Surrogate-model predictions

InGaN2(010) [wurtzite (10-10)] on a zinc oxide (0001)A substrate by ML-predicted r2SCAN+rVV10 → interfacial work of separation 2.44 J/m²
sodium fluoride (100) on a tin dioxide (110) substrate by ML-predicted r2SCAN+rVV10 → interfacial work of separation 1 J/m²
titanium monoselenide (10-10) on a hexagonal cobalt(0001) substrate by ML-predicted r2SCAN+rVV10 → interfacial work of separation 2.62 J/m²
zirconium(0001) on an indium monotelluride (100) substrate by ML-predicted r2SCAN+rVV10 → interfacial work of separation 2.33 J/m²
SrN6(001) on an YCuO2(11-22) substrate by ML-predicted r2SCAN+rVV10 → interfacial work of separation 0.92 J/m²
LaCuO2(11-20) on a tetragonal barium titanate (210) substrate by ML-predicted r2SCAN+rVV10 → interfacial work of separation 1.15 J/m²
aluminum antimonide (111)B on a calcium iodide (0001) substrate by ML-predicted r2SCAN+rVV10 → interfacial work of separation 0.17 J/m²
beryllium(0001) on a germanium(110) substrate by ML-predicted r2SCAN+rVV10 (remark: this method failed a lab check: work of separation) → interfacial work of separation 1.96 J/m²
Sc3InN(100) on a molybdenum monoboride (001) substrate by ML-predicted r2SCAN+rVV10 → interfacial work of separation 4.06 J/m²
zirconium dihydride (112) on a zirconium(10-10) substrate by ML-predicted r2SCAN+rVV10 → interfacial work of separation 3.48 J/m²
copper dialuminide (101) on a bismuth oxysulfide (110) substrate by ML-predicted r2SCAN+rVV10 (remark: this method failed a lab check: work of separation) → interfacial work of separation 0.96 J/m²
cobalt disilicide (111) on a zirconium molybdate (20-1) substrate by ML-predicted r2SCAN+rVV10 (remark: this method failed a lab check: work of separation) → interfacial work of separation 1.56 J/m²
Fm-3m Cu(111) on R-3 ZnTiO3(10-14) by ML-predicted r2SCAN+rVV10 (remark: this method failed a lab check: work of separation) → interfacial work of separation 1.06 J/m²
neodymium antimonide (100) on an iridium monosilicide (101) substrate by ML-predicted r2SCAN+rVV10 → interfacial work of separation 1.84 J/m²
P63/mmc RhTe(10-10) on Pm-3m ScF3(110) by ML-predicted r2SCAN+rVV10 (remark: this method failed a lab check: work of separation) → interfacial work of separation 0.34 J/m²
VRh3(100) on an YGa2(10-11) substrate by ML-predicted r2SCAN+rVV10 → interfacial work of separation 3.78 J/m²